Machine-learning estimates, not calculations

Formula	Theory	Work of separation [J/m²]
orthorhombic Pt₂Ge₃(100)/orthorhombic Y₄C₅(100) junction	ML-predicted r2SCAN+rVV10	2.06
orthorhombic CaTi₂O₄(001)/cubic tantalum nitride (100) junction	ML-predicted r2SCAN+rVV10	1.92